Estimated by a model fitted to DFT

We ran surrogate hybrid DFT (HSE06) on Zn hopping between interstitial positions in aluminum arsenide AlAs (2+ charge state) and found that its migration barrier is 0.46 eV.
We ran estimated hybrid DFT (HSE06) on C at an interstitial site adjacent to H at an interstitial site in theta-Al2O3 and found that its binding energy (positive if they attract) (Fermi level at mid-gap) is 0.86 eV.
We ran estimated hybrid DFT (HSE06) on a Sb monovacancy adjacent to K at an interstitial site in gallium antimonide GaSb and found that its binding energy (positive if they attract) (v_Sb(-1) + K_i(+1) + 2 e⁻ → v_Sb–K_i(-2)) is 0.99 eV.
When Ta hopping between interstitial positions in tetragonal SnO (P4/nmm, no. 129) (2+ charge state) is calculated with surrogate DFT (r2SCAN), the migration barrier is 1.22 eV.
When a Si substitutional on Ca adjacent to Na at an interstitial site in calcium fluoride CaF2 (Fm-3m, no. 225) is calculated with surrogate hybrid DFT (HSE06) (remark: shallow levels aren't counted), the transition level above valence band (+3/+1) is 6.05 eV.
We ran ML-estimated hybrid DFT (HSE06) on a K substitutional on B adjacent to a La substitutional on B in cubic BAs (F-43m, no. 216) and found that its binding energy (positive if they attract) (K_B(-2) + La_B(0) → K_B–La_B(-2)) is 0.01 eV.
When a La substitutional on In adjacent to a Ti substitutional on In in bixbyite In2O3 (Ia-3, no. 206) is calculated with ML-estimated hybrid DFT (HSE06), the binding energy (positive if they attract) (La_In(+1) + Ti_In(+1) → La_In–Ti_In(+2)) is 0 eV.
We ran estimated hybrid DFT (HSE06) on a Fe substitutional on B adjacent to Cu at an interstitial site in c-BN (remark: shallow levels aren't counted) and found that its transition level below conduction band (0/-1) is 0.49 eV.
When a Na substitutional on Zn adjacent to N at an interstitial site in zinc oxide ZnO is calculated with surrogate hybrid DFT (HSE06) (remark: shallow levels aren't counted), the transition level above valence band (0/-1) is 1.74 eV.
We ran ML-estimated hybrid DFT (HSE06) on a N substitutional on O adjacent to a Re substitutional on Zr in monoclinic ZrO2 (P21/c, no. 14) and found that its binding energy (positive if they attract) (N_O(-1) + Re_Zr(-2) → N_O–Re_Zr(-3)) is -0.29 eV.
We ran ML-hybrid DFT (HSE06) on Hf on Ga's site next to Sb on Ga's site in wurtzite GaN (P63mc) (remark: shallow levels aren't counted) and found that its transition level above valence band (+3/+2) is 2.83 eV.
We ran ML-predicted hybrid DFT (HSE06) on a Ga substitutional on Si adjacent to an O substitutional on Si in 4H-SiC (P63mc, no. 186) and found that its binding energy (positive if they attract) (between neutral defects) is 1.77 eV.
When antisite As on the Ga sublattice adjacent to Li at an interstitial site in gallium arsenide GaAs is calculated with surrogate hybrid DFT (HSE06), the binding energy (positive if they attract) (Fermi level at the conduction band's bottom) is 0.37 eV.
When a Cd substitutional on Si adjacent to C at an interstitial site in β-Si3N4 is calculated with ML-estimated hybrid DFT (HSE06) (remark: shallow levels aren't counted), the transition level above valence band (+1/0) is 0.66 eV.
When a N substitutional on O adjacent to a Zn substitutional on La in hexagonal La2O3 is calculated with ML-estimated hybrid DFT (HSE06), the binding energy (positive if they attract) (N_O(-1) + Zn_La(-1) → N_O–Zn_La(-2)) is 0.17 eV.
We ran ML-DFT (r2SCAN) on vacancy-mediated F diffusion on the C sublattice in rock salt TiC (Fm-3m, no. 225) and found that its migration barrier is 3.19 eV.
When a Ba substitutional on Hf adjacent to a Be substitutional on Hf in monoclinic HfO2 is calculated with surrogate hybrid DFT (HSE06), the binding energy (positive if they attract) (between neutral defects) is 2.59 eV.
We ran ML-predicted hybrid DFT (HSE06) on Co at an interstitial site adjacent to K at an interstitial site in zircon (ZrSiO4) and found that its binding energy (positive if they attract) (Co_i(-1) + K_i(+1) → Co_i–K_i(0)) is 0.85 eV.
We ran estimated hybrid DFT (HSE06) on In on W's site next to interstitial C in 2H-WSe2 (P63/mmc) and found that its binding energy (positive if they attract) (In_W(-2) + C_i(+1) → In_W–C_i(-1)) is 1.32 eV.
We ran surrogate hybrid DFT (HSE06) on a C substitutional on O adjacent to Be at an interstitial site in α-quartz SiO2 (remark: shallow levels aren't counted) and found that its transition level above valence band (-1/-2) is 7.11 eV.
We ran ML-hybrid DFT (HSE06) on a Lu substitutional on Ga adjacent to a Nb substitutional on Ga in monoclinic Ga2O3 (remark: shallow levels aren't counted) and found that its transition level above valence band (+1/0) is 3.56 eV.
When a N substitutional on O adjacent to F at an interstitial site in rutile SnO2 (P42/mnm, no. 136) is calculated with ML-hybrid DFT (HSE06) (remark: shallow levels aren't counted), the transition level above valence band (+5/+4) is 0.21 eV.
When an Ag substitutional on Ti adjacent to a Nb substitutional on Ti in anatase (TiO2) is calculated with surrogate hybrid DFT (HSE06) (remark: shallow levels aren't counted), the transition level above valence band (0/-2) is 1.6 eV.
When a Mg substitutional on Zn adjacent to a Se substitutional on S in zinc blende ZnS is calculated with ML-estimated hybrid DFT (HSE06), the binding energy (positive if they attract) (Fermi level at the valence band's top) is 0.1 eV.